Estimated by a model fitted to DFT

We ran ML-r2SCAN+rVV10 on the lithiophosphate-type lithium phosphate (010)–lead (001) interface (remark: this method failed a lab check: a work of adhesion's change between two substrates) and found that its W_sep is 0.32 J/m2.

When tin niobate (100) [C2/c] with a hafnium (0001) [P63/mmc] overlayer is calculated with ML-r2SCAN+rVV10 (remark: this method failed a lab check: work of separation), the W_sep is 2.04 J/m2.

We ran ML-r2SCAN+rVV10 on potassium aurate (011) [Pmmm] with a niobium tetratelluride (110) [P4/mcc] overlayer (remark: this method failed a lab check: work of separation) and found that its W_sep is 0.29 J/m2.

When Fm-3m ScSb(100) on P63/mmc Zr2InN(0001) is calculated with ML-r2SCAN+rVV10, the W_sep is 2.8 J/m2.

We ran ML-r2SCAN+rVV10 on sodium phosphide (0001) [P63/mmc] with a SiC2N4 (111) [Pn-3m] overlayer and found that its W_sep is 1.2 J/m2.

We ran ML-r2SCAN+rVV10 on ZrMo2 (110) [Fd-3m] with a ruthenium aluminide (110) [Pm-3m] overlayer and found that its W_sep is 4.74 J/m2.

We ran ML-r2SCAN+rVV10 on R-3m PdCoO2(01-12) on R-3m RbTmO2(10-14) (remark: this method failed a lab check: work of separation) and found that its W_sep is 1.07 J/m2.

We ran ML-r2SCAN+rVV10 on calcium magnesium nitride (0001) [P-3m1] with a tantalum triselenide (10-1) [P21/m] overlayer (remark: this method failed a lab check: work of separation) and found that its W_sep is 0.47 J/m2.

When Fm-3m Pt(100) on Pnma TiSi(210) is calculated with ML-r2SCAN+rVV10, the W_sep is 4.85 J/m2.

We ran ML-r2SCAN+rVV10 on copper indium diselenide (101) [I-42d] with a CuAl (11-2) [C2/m] overlayer (remark: this method failed a lab check: work of separation) and found that its W_sep is 1.28 J/m2.

We ran ML-r2SCAN+rVV10 on ditantalum boride (001) [I4/mcm] with a TbZn (100) [Pm-3m] overlayer and found that its W_sep is 3.71 J/m2.

We ran ML-r2SCAN+rVV10 on potassium bromide (100) [Fm-3m] with a LuIr2 (100) [Fd-3m] overlayer (remark: this method failed a lab check: work of separation) and found that its W_sep is 0.59 J/m2.

When the VSi-terminated A15-type trivanadium silicide (001)–iridium (111) interface is calculated with ML-r2SCAN+rVV10 (remark: this method has passed no lab check, and failed one on pairs that react), the W_sep is 5.84 J/m2.

When aluminum nitride (11-20) [P63mc] with a dihafnium sulfide (0001) [P63/mmc] overlayer is calculated with ML-r2SCAN+rVV10 (remark: this method failed a lab check: work of separation), the W_sep is 2.76 J/m2.

When I4/mcm Co2B(101) on P42/ncm AuI(001) is calculated with ML-r2SCAN+rVV10 (remark: this method failed a lab check: work of separation), the W_sep is 0.75 J/m2.

When P4/mmm TiAl(101) on Pm-3m FeNi3(100) is calculated with ML-r2SCAN+rVV10, the W_sep is 5.27 J/m2.

When platinum manganese (110) [P4/mmm] with a niobium-tin (110) [Pm-3n] overlayer is calculated with ML-r2SCAN+rVV10, the W_sep is 4.04 J/m2.

When potassium hydride (110) [Fm-3m] with a lutetium stannate (110) [Fd-3m] overlayer is calculated with ML-r2SCAN+rVV10, the W_sep is 1.26 J/m2.

When cesium lead chloride (110) [Pm-3m] with a cobalt digermanide (111) [Cmce] overlayer is calculated with ML-r2SCAN+rVV10 (remark: this method failed a lab check: work of separation), the W_sep is 0.38 J/m2.

When lithium antimonide (100) [Fm-3m] with a molybdenum (100) [Im-3m] overlayer is calculated with ML-r2SCAN+rVV10 (remark: this method failed a lab check: work of separation), the W_sep is 2.14 J/m2.

We ran ML-r2SCAN+rVV10 on copper tungsten sulfide (001) [I-42m] with a lead selenide (100) [Fm-3m] overlayer and found that its W_sep is 0.31 J/m2.

When hafnium (10-10) [P63/mmc] with a titanium aluminide (101) [P4/mmm] overlayer is calculated with ML-r2SCAN+rVV10, the W_sep is 3.7 J/m2.

When LaPt2 (111) [Fd-3m] with a carbon (0001) [P63/mmc] overlayer is calculated with ML-r2SCAN+rVV10, the W_sep is 0.79 J/m2.

When potassium lutetium sulfide (10-14) [R-3m] with a LaRh (010) [Cmcm] overlayer is calculated with ML-r2SCAN+rVV10 (remark: this method failed a lab check: work of separation), the W_sep is 1.1 J/m2.

When RbHoO2 (0001) [R-3m] with a nickel disilicide (111) [Fm-3m] overlayer is calculated with ML-r2SCAN+rVV10 (remark: this method failed a lab check: work of separation), the W_sep is 0.46 J/m2.

We ran ML-r2SCAN+rVV10 on hafnium disulfide (0001) [P-3m1] with a chromium aluminum carbide (0001) [P63/mmc] overlayer (remark: this method failed a lab check: work of separation) and found that its W_sep is 1.69 J/m2.

When antimony selenide (101) [Pnma] with a Co2MnSn (100) [Fm-3m] overlayer is calculated with ML-r2SCAN+rVV10 (remark: this method failed a lab check: work of separation), the W_sep is 2.24 J/m2.

We ran ML-r2SCAN+rVV10 on zinc oxide (11-20) [P63mc] with a La2BiO2 (101) [I4/mmm] overlayer (remark: this method failed a lab check: work of separation) and found that its W_sep is 1.32 J/m2.

We ran ML-r2SCAN+rVV10 on divanadium carbide (010) [Pbcn] with an antimony (01-15) [R-3m] overlayer and found that its W_sep is 2.62 J/m2.

When P-3m1 Mg3Sb2(0001) on I-42m Cu2WS4(001) is calculated with ML-r2SCAN+rVV10, the W_sep is 0.56 J/m2.

We ran ML-r2SCAN+rVV10 on P63/mmc Ru2B3(10-10) on R-3m HgIn(11-20) and found that its W_sep is 2.02 J/m2.

We ran ML-r2SCAN+rVV10 on titanium dioxide (101) [P42/mnm] with a rhodium (110) [Fm-3m] overlayer (remark: this method failed a lab check: work of separation) and found that its W_sep is 1.87 J/m2.